junction between LaAlO3 and PbTi0.25Ge0.75O3, coherently strained to (001)-oriented KTaO3 by an ML model of a dielectric-dependent hybrid + SOC (remark: this method failed a lab check) -> conduction band step from LaAlO3 to PbTi0.25Ge0.75O3 -1.7 eV
junction between β-AlGaO3 and β-Al0.75In0.25GaO3, coherently strained to (010)-oriented β-Al0.5Ga1.5O3 by an ML model of a dielectric-dependent hybrid + SOC (remark: this method failed a lab check) -> conduction band step from β-AlGaO3 to β-Al0.75In0.25GaO3 -0.6 eV